ML-r2SCAN meta-GGA predicts that a CrHf/amorphous zirconia stack (remark: a learned potential made the glass) has a rigid work of separation of 4.09 J/m².

ML-r2SCAN meta-GGA gives a crystalline MoTaN2/amorphous hafnium silicate stack (remark: a learned potential made the glass) a rigid work of separation of 0.91 J/m².

ML-r2SCAN meta-GGA predicts that a La3Ba/amorphous silica stack (remark: a learned potential made the glass) has a rigid work of separation of 2.89 J/m².

ML-r2SCAN meta-GGA gives a V3Ti/amorphous zirconia stack (remark: a learned potential made the glass) a rigid work of separation of 4.22 J/m².

ML-r2SCAN meta-GGA predicts that crystalline HfYC2 on amorphous SiO2 (remark: a learned potential made the glass) has a rigid work of separation of 3.01 J/m².

ML-r2SCAN meta-GGA gives a crystalline W3Ru/amorphous silica stack (remark: a learned potential made the glass) a rigid work of separation of 1.66 J/m².

ML-r2SCAN meta-GGA gives a SiRh/amorphous hafnium oxide stack (remark: a learned potential made the glass) a rigid work of separation of 1.60 J/m².

ML-r2SCAN meta-GGA gives W3Ni on amorphous ZrO2 with 4.5 O/nm² between them (remark: a learned potential made the glass) a rigid work of separation of 3.23 J/m².

ML-r2SCAN meta-GGA gives a ZrSr/amorphous alumina stack (remark: a learned potential made the glass) a rigid work of separation of 2.52 J/m².

ML-r2SCAN meta-GGA gives a Mn3Pt/amorphous hafnium oxide stack, interfacial oxygen 4.5 nm⁻² (remark: a learned potential made the glass) a rigid work of separation of 2.85 J/m².

ML-r2SCAN meta-GGA gives a crystalline PtW/amorphous alumina stack (remark: a learned potential made the glass) a rigid work of separation of 2.37 J/m².

ML-r2SCAN meta-GGA predicts that an AlV/amorphous hafnium oxide stack (remark: a learned potential made the glass) has a rigid work of separation of 2.05 J/m².

ML-r2SCAN meta-GGA gives a Nb3Au/amorphous alumina stack (remark: a learned potential made the glass) a rigid work of separation of 1.72 J/m².

ML-r2SCAN meta-GGA gives a crystalline tantalum trialuminide/amorphous zirconia stack (remark: a learned potential made the glass) a rigid work of separation of 2.33 J/m².

ML-r2SCAN meta-GGA gives a Ta3Au/amorphous hafnium oxide stack (remark: a learned potential made the glass) a rigid work of separation of 2.59 J/m².

ML-r2SCAN meta-GGA predicts that PtIn on amorphous Al2O3 (remark: a learned potential made the glass) has a rigid work of separation of 0.76 J/m².